Note: every value here is a machine-learned estimate of the named method's result; none was calculated or measured. Some random noise has been added.

Applied to a layer of Cu(001) on a substrate of ZnO(10-10) with Cl at 7.0 atoms per nm² sandwiched between them (remark: this method failed a lab check: a work of adhesion's change between two substrates), ML-estimated r2SCAN+rVV10 gives the relaxed work of separation (impurity left on the energetically preferred surface) as about 0.3 J/m².
The predicted impurity-modified work of separation for a film of Tl(0001) on TiC(001) with N at a dose of 1.1e15 cm^-2 at the interface (remark: this method has passed no lab check, and failed one on pairs that react), using ML-estimated r2SCAN+rVV10, is 0.7 J/m².
Turning to the Ag(111)/ReB2(11-20) interface after the addition of Mg at a coverage of 1 ML (remark: this method has passed no lab check, and failed one on pairs that react), the ML-estimated r2SCAN+rVV10 relaxed interfacial work of separation amounts to about 2.9 J/m².
The relaxed work of separation (impurity left on the energetically preferred surface) for a layer of Al(001) on a substrate of C49-type TiSi2(001) with 13.7 C atoms per square nanometre sandwiched between them (remark: not checked against measurements), according to ML-estimated r2SCAN, is 0.96 J/m².
Based on ML-estimated r2SCAN+rVV10, the relaxed adhesion energy (work per area to split the interface, minimized over which surface keeps the impurity) for the TiN(001)/TaN-terminated Ta2N(-12-11) interface after the addition of B at an areal density of 4.9 nm^-2 (remark: this method has passed no lab check, and failed one on pairs that react) is estimated at about 2.43 J/m².
At the ML-estimated r2SCAN level, the film-substrate work of separation (including relaxation, with the impurity remaining on the surface where it is more stable) for the Mo(110)/Pd2Si(10-11) stack with 9.4 atoms of S per square nanometre between the layers (remark: not checked against measurements) is about 0.6 J/m².
Based on ML-estimated r2SCAN, the relaxed separation work for the Ag(111)/Ni2Si(210) boundary decorated with F at 11.3 atoms per nm² (remark: not checked against measurements) is estimated at about 0.37 J/m².
Within ML-estimated r2SCAN+rVV10, the interfacial work of separation for the NiAl(110)-on-WSi2(001) interface carrying 6.1e14 atoms/cm² of Cl (remark: this method has passed no lab check, and failed one on pairs that react) comes to about 0.4 J/m².
Note on quartz-type GeO2(0001) coated with Ru(0001), with 10.7 C atoms per square nanometre at the boundary (remark: not checked against measurements): film-substrate work of separation (including relaxation, with the impurity remaining on the surface where it is more stable) with ML-estimated r2SCAN is about 0.0 J/m².
For Zn(0001) on MoSi2(110) with 0.31 ML of C between them (remark: not checked against measurements), ML-estimated r2SCAN gives the work of adhesion (energy per area to part the interface into relaxed surfaces, leaving the impurity where the energy is lower) as 1.2 J/m².
The table lists the ML-estimated r2SCAN+rVV10 work of separation (relaxed, with the impurity staying on whichever surface gives the lower energy) for the Rh(111)/BeAl2O4(100) boundary decorated with a sheet density of 1.3e15 Al atoms per cm² (remark: this method failed a lab check: a work of adhesion's change between two substrates) as about 1.9 J/m².
Checked the ML-estimated r2SCAN+rVV10 work of separation after relaxation for an interface holding an amount of Cl equivalent to 1/3 ML between Ta(110) and MgO(001) (remark: this method failed a lab check: a work of adhesion's change between two substrates) and got 0.5 J/m².
If ML-estimated r2SCAN is used for the Rh(111)/La2SiO5(100) stack with 13.3 atoms/nm² of H between the layers (remark: not checked against measurements), the resulting work of adhesion (energy per area to part the interface into relaxed surfaces, leaving the impurity where the energy is lower) is 0.54 J/m².
For a system consisting of the interface between Ag(001) and tungsten carbide-type TaN(10-10) containing 1.3e15 atoms/cm² of Cr (remark: not checked against measurements), the ML-estimated r2SCAN relaxed work of separation (cost per unit area of detaching the film, with the impurity on the more favourable face) is 2.5 J/m².
